{"formula": "Sc₄SeS₅", "sg": "Pmmm", "xc": "ML-r2SCAN+rVV10", "predicted band gap [eV]": 0.61}
{"formula": "IrIn31Sb32", "sg": "P-43m", "xc": "ML-r2SCAN+rVV10", "predicted band gap [eV]": 0.00}
{"formula": "HfTi₇Nb₈As₈", "sg": "Pm-3n", "xc": "ML-r²SCAN", "predicted band gap [eV]": 0.00}
{"formula": "Cr₃TcB₈", "sg": "Pm", "xc": "ML-r²SCAN", "predicted band gap [eV]": 0.00}
{"formula": "Ga2Os3Si", "sg": "Cmmm", "xc": "ML-r²SCAN", "predicted band gap [eV]": 0.00}
{"formula": "ZrNbPd", "sg": "P4/nmm", "xc": "ML-r²SCAN", "predicted band gap [eV]": 0.00}
{"formula": "Y₄PdGe₃", "sg": "Pmm2", "xc": "ML-r²SCAN", "predicted band gap [eV]": 0.00}
{"formula": "TlPtUSe₃", "sg": "Cmcm", "xc": "ML-r2SCAN+rVV10", "predicted band gap [eV]": 0.00}
{"formula": "LuCuSe₂", "sg": "R-3c", "xc": "ML-r²SCAN", "predicted band gap [eV]": 1.59}
{"formula": "UNi₂₆", "sg": "Im-3m", "xc": "ML-r²SCAN", "predicted band gap [eV]": 0.00}
{"formula": "Ba₂Mg(BO₃)₂", "sg": "P-1", "xc": "ML-r2SCAN+U", "predicted band gap [eV]": 5.14}
{"formula": "Li₂PtIn", "sg": "P4/nmm", "xc": "ML-r²SCAN", "predicted band gap [eV]": 0.00}